## Ca2LaNbO6 (calcium lanthanum niobium oxide) (Pc, no. 7), manganese at the niobium position, in the growth that favours it most
ML-r2SCAN with HSE06 band edges results
remark: further charges may be stable
formation energy with Fermi level in mid gap: -0.49 eV

## Ca2SiSe4 (Pnma), interstitial H, in the growth that favours it most
ML-r2SCAN+rVV10 with HSE06 band edges results
remark: further charges may be stable
formation energy with Fermi level in mid gap: 1.74 eV

## lithium tetrafluoroaurate (LiAuF4) (C2/c, no. 15), chlorine at the fluorine position, in the growth that favours it most
ML-r2SCAN with HSE06 band edges results
remark: further charges may be stable
formation energy with Fermi level in mid gap: 1.07 eV

## GaPS2Zn2 (Cmc21, no. 36), phosphorus antisite on the sulfur site, in the growth that favours it most
ML-r2SCAN+rVV10 with HSE06 band edges results
remark: further charges may be stable
formation energy with Fermi level in mid gap: 0.13 eV

## gallium selenide (GaSe) (P63/mmc, no. 194), nitrogen at the selenium position, in the growth that favours it most
ML-r2SCAN+rVV10 with HSE06 band edges results
remark: further charges may be stable
formation energy with Fermi level in mid gap: 1.47 eV

## ordered Cd0.75Zn0.25Te (I-42m, no. 121), hydrogen at an interstitial site
an ML model of the study of a defect (r2SCAN, against HSE06's band edges) results
remark: further charges may be stable
defect's formation energy in mid-gap, under the growth that favours it: 1.98 eV

## MgCa3Se4 (P-43m), Ca vacancy, in the growth that favours it most
ML-r2SCAN+rVV10 with HSE06 band edges results
remark: further charges may be stable
formation energy with Fermi level in mid gap: 1.93 eV

## CaO9P3Tl (C2/c, no. 15), gold at the calcium position, in the growth that favours it most
ML-r2SCAN with HSE06 band edges results
remark: further charges may be stable
formation energy with Fermi level in mid gap: 0.92 eV

## ordered In0.5Al0.5As (I-42d, no. 122), boron at an interstitial site, in the growth that favours it most
ML-r2SCAN+rVV10 with HSE06 band edges results
remark: further charges may be stable
formation energy with Fermi level in mid gap: 4.22 eV

## AgAu2NbTe4 (P-42m), interstitial H
an ML model of the study of a defect (r2SCAN+rVV10, against HSE06's band edges) results
remark: further charges may be stable
defect's formation energy in mid-gap, under the growth that favours it: 1.53 eV

## CuBO2 (I-42d), F on O's site, in the growth that favours it most
ML-r2SCAN with HSE06 band edges results
remark: further charges may be stable
formation energy with Fermi level in mid gap: 1.68 eV

## Zn4BeS5 (I-4m2), N on S's site, in the growth that favours it most
ML-r2SCAN with HSE06 band edges results
remark: further charges may be stable
formation energy with Fermi level in mid gap: 1.56 eV

## YBi3Te6 (yttrium bismuth telluride) (P21/m, no. 11), bismuth antisite on the tellurium site, in the growth that favours it most
ML-r2SCAN+rVV10 with HSE06 band edges results
remark: further charges may be stable
formation energy with Fermi level in mid gap: 0.37 eV

## Zn2PbSiN4 (Pmn21), Tl on Pb's site
an ML model of the study of a defect (r2SCAN, against HSE06's band edges) results
remark: further charges may be stable
defect's formation energy in mid-gap, under the growth that favours it: 1.66 eV

## hafnium germanate (HfGeO4) (P-1, no. 2), vanadium at the hafnium position, in the growth that favours it most
ML-r2SCAN with HSE06 band edges results
remark: further charges may be stable
formation energy with Fermi level in mid gap: 1.23 eV

## ordered In0.75Ga0.25As (P-43m, no. 215), fluorine at an interstitial site
an ML model of the study of a defect (r2SCAN+rVV10, against HSE06's band edges) results
remark: further charges may be stable
defect's formation energy in mid-gap, under the growth that favours it: 0.94 eV

## BCaLaO4 (Ccc2, no. 37), boron antisite on the lanthanum site, in the growth that favours it most
ML-r2SCAN with HSE06 band edges results
remark: further charges may be stable
formation energy with Fermi level in mid gap: 2.79 eV

## CsNbAl2O6 (cesium niobium aluminum oxide) (Pmn21, no. 31), vacant aluminum site, in the growth that favours it most
ML-r2SCAN with HSE06 band edges results
remark: further charges may be stable
formation energy with Fermi level in mid gap: 3.54 eV

## Na2LiPaS4 (sodium lithium protactinium sulfide) (P2/m, no. 10), vacant protactinium site, in the growth that favours it most
ML-r2SCAN+rVV10 with HSE06 band edges results
remark: further charges may be stable
formation energy with Fermi level in mid gap: 2.82 eV

## Ti3O3N2 (Amm2), Al on Ti's site
an ML model of the study of a defect (r2SCAN, against HSE06's band edges) results
remark: further charges may be stable
defect's formation energy in mid-gap, under the growth that favours it: 1.59 eV

## ordered Hf0.75Ti0.25O2 (I-42m, no. 121), hafnium self-interstitial, in the growth that favours it most
ML-r2SCAN with HSE06 band edges results
remark: further charges may be stable
formation energy with Fermi level in mid gap: 0.19 eV

## CsAlS2 (cesium aluminum sulfide) (C2/c, no. 15), barium at the cesium position
an ML model of the study of a defect (r2SCAN+rVV10, against HSE06's band edges, with one trapped carrier's self-interaction removed) results
remark: further charges may be stable
defect's formation energy in mid-gap, under the growth that favours it: 0.14 eV

## RhSbSe (P213, no. 198), iodine at the selenium position, in the growth that favours it most
ML-r2SCAN with HSE06 band edges results
remark: further charges may be stable
formation energy with Fermi level in mid gap: 1.45 eV

## YBiMgSiO6 (Pc), interstitial Na
an ML model of the study of a defect (r2SCAN, against HSE06's band edges, with one trapped carrier's self-interaction removed) results
remark: further charges may be stable
defect's formation energy in mid-gap, under the growth that favours it: 4.58 eV

## B6Lu4O19Zr2 (C2/m, no. 12), arsenic at the oxygen position, in the growth that favours it most
ML-r2SCAN with HSE06 band edges results
remark: further charges may be stable
formation energy with Fermi level in mid gap: 3.70 eV

## Ag2ZnIn2S5 (silver zinc indium sulfide) (Cm, no. 8), magnesium at the indium position, in the growth that favours it most
ML-r2SCAN with HSE06 band edges results
remark: further charges may be stable
formation energy with Fermi level in mid gap: 0.09 eV

## Mg2O10Si2TiZr (P-1, no. 2), vanadium at the magnesium position, in the growth that favours it most
ML-r2SCAN with HSE06 band edges results
remark: further charges may be stable
formation energy with Fermi level in mid gap: -0.89 eV

## Ce2O5P (P-1, no. 2), vacant oxygen site, in the growth that favours it most
ML-r2SCAN with HSE06 band edges results
remark: further charges may be stable
formation energy with Fermi level in mid gap: 1.49 eV

## Cd3BeS4 (cadmium beryllium sulfide) (I-42m, no. 121), manganese at the cadmium position
an ML model of the study of a defect (r2SCAN, against HSE06's band edges) results
remark: further charges may be stable
defect's formation energy in mid-gap, under the growth that favours it: -0.15 eV

## Be4PoTe3 (P-43m), interstitial Cu
an ML model of the study of a defect (r2SCAN+rVV10, against HSE06's band edges) results
remark: further charges may be stable
defect's formation energy in mid-gap, under the growth that favours it: 2.02 eV

## Ag2Ga2SeTe3 (C2, no. 5), iridium at an interstitial site, in the growth that favours it most
ML-r2SCAN+rVV10 with HSE06 band edges results
remark: further charges may be stable
formation energy with Fermi level in mid gap: 2.78 eV

## ordered Mg0.5Hg0.5O (R-3m, no. 166), vanadium at the magnesium position
an ML model of the study of a defect (r2SCAN+rVV10, against HSE06's band edges, with one trapped carrier's self-interaction removed) results
remark: further charges may be stable
defect's formation energy in mid-gap, under the growth that favours it: 2.45 eV